Estimated by a model fitted to DFT

Cmce Ga(111) on top of P4₂/mnm MgF₂(110) by ML-predicted r2SCAN+rVV10 (remark: this method failed a lab check: work of separation) -> work of separation 0.5 J/m²
Fm3̄m VN(100) on top of I4̄2m Cu₂ZnGeS₄(001) by ML-predicted r2SCAN+rVV10 (remark: this method failed a lab check: work of separation) -> work of separation 0.8 J/m²
CuZn(110) on LaAlO3(10−14) (rhombohedral perovskite structure) by ML-predicted r2SCAN+rVV10 (remark: this method failed a lab check: a work of adhesion's change between two substrates) -> work of separation 1.1 J/m²
Pb(001) on AlN(11−20) (wurtzite structure) by ML-predicted r2SCAN+rVV10 (remark: this method failed its lab check) -> work of separation 0.7 J/m²
Fd-3m SrPd2(100) on Pm-3m NdCd(100) by ML-predicted r2SCAN+rVV10 -> work of separation 3.1 J/m²
Pm3̄n W(111) on top of Fm3̄m SrF₂(111) by ML-predicted r2SCAN+rVV10 (remark: this method failed a lab check: work of separation) -> work of separation 1.5 J/m²
Pnma TiB(001) on top of Fm3̄m YH₂(110) by ML-predicted r2SCAN+rVV10 -> work of separation 2.1 J/m²
Fm3̄m Ni(110) on top of P2₁/c LaTaO₄(100) by ML-predicted r2SCAN+rVV10 (remark: this method failed a lab check: work of separation) -> work of separation 1.2 J/m²
Pm3̄m YAg(110) on top of Pm3̄m LaPb₃(110) by ML-predicted r2SCAN+rVV10 -> work of separation 2.1 J/m²
Fm3̄m YSb(100) on top of Fm3̄m BaS(100) by ML-predicted r2SCAN+rVV10 (remark: this method failed a lab check: work of separation) -> work of separation 1 J/m²
Al₃Sc(111) coating on rock salt-structured CaO(001) by ML-predicted r2SCAN+rVV10 (remark: this method failed a lab check: a work of adhesion's change between two substrates) -> work of separation 0.8 J/m²
I4₁/amd Mo₂N(101) on top of P6/mmm LaGa₂(101̄2) by ML-predicted r2SCAN+rVV10 -> work of separation 3.7 J/m²